Estimated by a model fitted to DFT

| formula | space group | case | functional | result |
|---|---|---|---|---|
| monoclinic HfO2 | P21/c | Be on Hf's site next to interstitial Li | estimated hybrid DFT (HSE06) | pair binding energy ((Be_Hf–Liᵢ)•• formed from Be_Hf• + Liᵢ•, positive if bound) 0.99 eV |
| 4H-SiC | P63mc | B on C's site next to Mg on Si's site | ML-predicted hybrid DFT (HSE06) | pair binding energy ((B_C–Mg_Si)•• formed from B_C• + Mg_Si•, positive if bound) 1.53 eV |
| wurtzite gallium(III) nitride | P6₃mc | Clᵢ-Li_Ga complex | ML-estimated hybrid DFT (HSE06) | pair binding energy (Fermi level at the valence band maximum, positive if bound) 2.01 eV |